Machine-learning estimates, not calculations

crystal  system  theory  binding energy (positive if they attract) (Lu_Hf(-1) + v_Hf(+1) → Lu_Hf–v_Hf(0)) [eV]
monoclinic HfO2  complex formed by a substitutional Lu impurity at the Hf site and a vacant Hf site  estimated HSE06  0.6